Estimates for ideal, clean interfaces

formula, method, remark, work of separation [J/m²]
TiAl3 (001)/PbSe (111), surrogate r²SCAN+rVV10, this method failed a lab check: work of separation, 1.48
Tc (0001)/MgAu (110), surrogate r²SCAN+rVV10, -, 2.91
TiAl3 (112)/SiSe2 (010), surrogate r²SCAN+rVV10, this method failed a lab check: work of separation, 0.58
NbRh3 (100)/Rh (100), surrogate r²SCAN+rVV10, -, 6.63
WN (0001)/K2Pt (110), surrogate r²SCAN+rVV10, this method failed a lab check: work of separation, 2.08
TaMoN (001)/MgF2 (101), surrogate r²SCAN+rVV10, this method failed a lab check: work of separation, 0.7
Rb2TeCl6 (100)/Sb2Te3 (0001), surrogate r²SCAN+rVV10, -, 0.15
Hf5Ge3 (0001)/ZrSe2 (0001), surrogate r²SCAN+rVV10, this method failed a lab check: work of separation, 1.83